Rough figures, taken from calculations and perturbed at random

polar orthorhombic HfO₂, Sᵢ diffusion, 2+ charge state | approximate r2SCAN meta-GGA | migration barrier along [0 0 1] 0.96 eV
corundum Al₂O₃, Cuᵢ diffusion, 1+ charge state | approximate r2SCAN meta-GGA | (0 0 1) in-plane migration barrier 1.81 eV